Rough figures, taken from calculations and perturbed at random.

Next is a vacancy–C defect pair (Vac_B–C_N) in boron nitride (F-43m, no. 216) (remark: C_N–v_B can rearrange into a lower defect), where approximate PBE0 puts the E(−/2−) - E_VBM at about 3.03 eV.
The approximate DFT-HSE06 data give the E(3−/4−) - E_VBM for a Sr–C defect pair (Sr_Hf–C_O) in monoclinic hafnium(IV) oxide (P21/c, no. 14) as 4.4 eV.
Q: What is the approximate DFT-HSE06 E(3+/2+) - E_VBM for a N–N defect pair (N_O–N_O) in monoclinic zirconium(IV) oxide (P21/c, no. 14)? A: 2.14 eV.
This section concerns a Ti–Mg defect pair (Ti_Zr–Mg_Zr) in monoclinic zirconium(IV) oxide (P21/c, no. 14), whose E(0/2−) - E_VBM in approximate DFT-r2SCAN is 0.53 eV.
As for Hf on Y's site in cubic Y2O3 (Ia-3), the acceptor ionization energy (0/−) with approximate PBE0 comes out at about 5.8 eV.
